| Formula | Space group | Theory | Result |
|---|---|---|---|
| ZrAs3 | P-1 | ML-r²SCAN | bulk/shear modulus ratio 1.58 |
| NbMo3Pd8Rh4 | I4/mmm | ML-r²SCAN | C12 191 GPa |